Machine-learning estimates (not simulated directly).

| Compound | Space group | Theory | Estimated band gap with SOC [eV] |
|---|---|---|---|
| Ca2NbRhAu2 | Pmc21, #26 | ML-r2SCAN | 0.00 |